Neural-network predictions for materials that may not exist (not simulated directly):

[ML-r2SCAN] Gd2Zr2O7 (Fd-3m) (remark: without LO-TO splitting): highest Γ-point phonon frequency = 771 1/cm
[ML-r2SCAN] Li₅NCl₂ (Immm) (remark: without LO-TO splitting): highest Γ-point phonon frequency = 692 1/cm
[ML-r2SCAN+U] Ca₂MgFe(CO₃)₄ (P1̄) (remark: without LO-TO splitting): highest Γ-point phonon frequency = 1487 1/cm
[ML-r2SCAN] Cd₂Ge₂SbP₃ (C2) (remark: without LO-TO splitting): highest Γ-point phonon frequency = 368 1/cm
[ML-HSE06] Sr₅V₄O₁₅ (P3̄m1) (remark: without LO-TO splitting): highest Γ-point phonon frequency = 957 1/cm
[ML-r2SCAN] Cu₂Ac₂Se₅ (Pna2₁) (remark: without LO-TO splitting): highest Γ-point phonon frequency = 222 1/cm
[ML-r2SCAN] SrLi₂O₃ (P1̄) (remark: without LO-TO splitting): highest Γ-point phonon frequency = 864 1/cm
[ML-r2SCAN] BaYb₂Mo₄O₁₆ (C2/c) (remark: without LO-TO splitting): highest Γ-point phonon frequency = 947 1/cm